Surrogate-model predictions

| Compound | Space group | System | Functional | Remark | Result |
|---|---|---|---|---|---|
| h-BN | P63/mmc | Zn on B's site next to interstitial Li | ML-estimated DFT-HSE06 | - | binding energy Eb for p-type limit, EF = Ev (> 0 is attractive) 0.58 eV |
| 4H-SiC | - | B_Si-Cd_C complex | ML-predicted DFT-HSE06 | - | binding energy Eb for neutral pair from neutral constituents (> 0 is attractive) 2.79 eV |
| Si2N2O | Cmc21 | C on O's site next to S on N's site | estimated DFT-HSE06 | shallow levels aren't counted | (1+/2+) defect level above the top of the valence band 0.2 eV |
| quartz (SiO2) | No. 154 | B_Si-N_i complex | ML-DFT-HSE06 | shallow levels aren't counted | (1+/2+) defect level above the top of the valence band 0.42 eV |
| Hf1 O4 Zr1 | No. 7 | Ge_Hf-Ti_Zr complex, compositionally ordered alloy | ML-predicted DFT-HSE06 | shallow levels aren't counted | (4-/3-) defect level below the bottom of the conduction band 0.16 eV |
| zircon-type HfSiO4 | - | Sn_Si-V_Si complex | estimated DFT-HSE06 | - | binding energy Eb for neutral pair from neutral constituents (> 0 is attractive) 0.54 eV |
| diamond-cubic Ge | - | K_i migration, +1 charge state | ML-estimated DFT-r2SCAN | - | migration barrier 1.26 eV |
| β-Si3N4 | No. 176 | Mg_Si-Zn_Si complex | ML-estimated DFT-HSE06 | shallow levels aren't counted | (1-/0) defect level above the top of the valence band 0.82 eV |